Machine-learning estimates, not calculations

When Ce(111) on Mo-ended Mo2B(001) (CuAl2 structure) is calculated with ML-estimated r²SCAN+rVV10 (remark: this method has passed no lab check, and failed one on pairs that react), the work of separation is 3.69 J/m².
When an α-CaF2(111)/orthorhombic BaPdS2(010) stack is calculated with ML-estimated r²SCAN+rVV10, the work of separation is 0.43 J/m².